Estimates, from a fitted model

# ML-estimated bulk modulus K [gigapascals]; ML-estimated thermal conductivity [W/(m K)]; ML-estimated Debye temperature [K]; ML-estimated average atomic volume [Å^3]; ML-estimated energy of formation [eV/atom]
Nb<sub>0.33</sub>Mo<sub>0.67</sub>, 248 61 370 16.59 -0.04
Ba<sub>0.42</sub>Pt<sub>4</sub>Sb<sub>7.23</sub>Sn<sub>4.77</sub>, 93 4.5 220 24.9 -0.44
NdCrSe<sub>4</sub>, 67 1.5 240 22.9 -1.2
La<sub>2</sub>Zr<sub>2</sub>S<sub>2</sub>O<sub>5</sub>, 120 3.4 400 17.28 -3.5
Nd<sub>2</sub>FeAsSe<sub>6</sub>, 65 0.8 230 23.3 -1.2
Mg<sub>3</sub>SbAs, 46.4 2.0 290 23.8 -0.63
AgAs<sub>2</sub>, 65 4.0 210 20.9 0.01
rhombohedral Sb<sub>0.27</sub>Bi<sub>0.73</sub> (R-3m, No. 166), 35.1 9 140 34.3 -0.01